ML-hybrid DFT (HSE06) predicts that Be$_2$BiSmO$_5$ (space group C2) (remark: 4f levels left out) has a predicted energy band gap of 4.1 eV.